| crystal | symmetry | system | theory | remark | result |
|---|---|---|---|---|---|
| Sr2TaN3 | C2/c | Er on Sr's site, in the growth that favours it most | ML-r2SCAN with HSE06 band edges | further charges may be stable | formation energy ΔEf with the Fermi level at the center of the bandgap -0.24 eV |
| monoclinic Ca2Co(BO3)2 | C2/m, #12 | - | ML-PBEsol+U | - | static k value 12.2 |